Machine-learning estimates, not calculations

We ran ML-r2SCAN on diffusing S interstitials in the +2 charge state in θ-Al2O3 and found that its long-range migration barrier is 0.74 eV.
We ran surrogate r2SCAN on interstitially diffusing Co in the -1 charge state in CdTe (zinc-blende) and found that its energy barrier for diffusion (excluding formation) is 0.61 eV.
We ran ML-estimated HSE06 on the +2 state of Hf(i) in SiC (P63mc) (4H) and found that its hopping barrier for long-range diffusion is 2.37 eV.
When diffusion of interstitial vanadium in monoclinic ZrO2 (P21/c, monoclinic) (charge state +2) is calculated with ML-HSE06 hybrid DFT, the migration barrier is 2.7 eV.
We ran ML-predicted r2SCAN on Fe migration by the interstitial mechanism in Si2N2O (Cmc21) (orthorhombic, charge +3) and found that its migration barrier is 0.72 eV.
When Pd interstitial, q = +2 in AlN (wurtzite) is calculated with surrogate HSE06, the migration barrier is 1.58 eV.
We ran ML-r2SCAN on substitutional Ga on the Ni sublattice diffusing with a Ni vacancy in NiSi2 (Fm-3m) (fluorite-type) and found that its migration barrier is 3.46 eV.
We ran ML-estimated HSE06 on Li_i, q = +1 in In0.5Ga0.5As, with In and Ga in alternate (001) planes (the real alloy is mostly random) and found that its migration enthalpy is 0.47 eV.
When Pd atom at an interstitial site in the +3 charge state in TiO2 (P42/mnm) (rutile) is calculated with surrogate r2SCAN, the migration barrier is 0.95 eV.
When vacancy-assisted S on As sites (with V_As) with charge 0 in zinc-blende AlAs is calculated with surrogate r2SCAN, the migration enthalpy is 2.54 eV.
When the -1 state of interstitially diffusing N in ZnO (wurtzite) is calculated with ML-predicted HSE06, the migration barrier is 1.52 eV.
We ran estimated r2SCAN on the interstitial Ag atom with charge 0 in La2O3 (hexagonal) and found that its rate-limiting migration barrier is 0.74 eV.
We ran ML-estimated HSE06 on Ba_Ca with a neighbouring V_Ca [-2] in fluorite CaF2 and found that its migration energy is 2.61 eV.
We ran surrogate r2SCAN on the +2 state of Ta(i) in litharge-type SnO and found that its kinetic barrier to long-range diffusion is 1.21 eV.
We ran ML-estimated HSE06 on Ba_int, q = +2 in C (diamond-cubic) and found that its migration barrier is 3.03 eV.
We ran estimated r2SCAN on the Na_Ti–V_Ti complex in Ti (P63/mmc) (hcp) and found that its migration enthalpy is 0.94 eV.